Surrogate-model predictions

Formula & Space group & System & Functional & Remark & Result \\
\hline
rutile TiO2 & P42/mnm & Al at a site normally held by Ti immediately neighbouring one Cl atom in place of a host O atom & surrogate HSE06 & - & neutral binding energy 3.43 eV \\
monoclinic ZrO2 & P21/c & interstitial manganese beside indium replacing a zirconium atom & ML-estimated HSE06 & - & energy lowering upon pairing, In_Zr(-1) + Mn_i(+3) → In_Zr–Mn_i(+2) 1.05 eV \\
cubic Y2O3 & Ia-3 & nearest-neighbor pair of an Y_O substitution and an Ag atom occupying an Y site & ML-predicted HSE06 & shallow levels aren't counted & energy of the +4/+3 transition above the valence band top 0.73 eV \\
α-Al2O3 & - & interstitial C atoms carrying total charge 0 & ML-estimated r2SCAN & - & migration barrier 2.59 eV \\